Estimates, from a fitted model

compound | ML-estimated Debye temperature [K]
V1.9Hf0.1Al20.2, 430
Co4EuP12, 560
BaSr2As2, 200
Al3Ca8, 310
ErTl3C3, 220
LaRh2Sb1.6As0.4, 260
Ca3Cr2Ge3S12, 320
V5AlGe2, 480
Mn1.7Nb1.3 [P63/mmc], 400
Ag0.06Cu0.34LaTe2, 210
Al4Mg2Sm, 430
LuGeNi4, 330
HoHS2, 260
Hf3Au2, 250
GaB4, 790
Ba0.58Sr0.42Pb3 [P63/mmc], 130
LaO6, 270
C22H2Cl10O2S3, 200
hafnium sulphate, 440
Lu0.86Sc0.14MnSi, 350
Nb1.22Fe0.78, 400
Si0.0408Ge0.9792Te2Hg2.92, 120
In2Cd2S5, 220
CrB1.88As0.12, 840